Predictions of a model fitted to DFT for materials that may not exist:

ML-HSE06, on the structure from r²SCAN run on tetragonal HfSnO₄ (I4₁/a) finished: electronic permittivity in HSE06 = 4.31
ML-DFT-HSE06 run on monoclinic Ni(SeON)₂ (C2/m) finished: electronic permittivity = 4.82
ML-DFT-HSE06 run on cubic NaSr₄B₃N₆ (Im3̄m) finished: electronic permittivity = 3.69
ML-DFT-r2SCAN run on orthorhombic TlAuZrS₃ (Cmcm) finished: electronic permittivity by r2SCAN = 10.1
ML-DFT-HSE06 run on orthorhombic LiCdAlTe₃ (C222) finished: electronic permittivity = 6.06
ML-DFT-r2SCAN run on orthorhombic BaZnGa₂Ge₂N₆ (Pna2₁) finished: electronic permittivity by r2SCAN = 5.47
ML-DFT-r2SCAN run on monoclinic YLi(CO₃)₂ (C2/c) finished: electronic permittivity = 2.82
ML-DFT-HSE06 run on orthorhombic Ga₂Ni₃Hg₂Te₂₀ (P222₁) finished: electronic permittivity = 16.2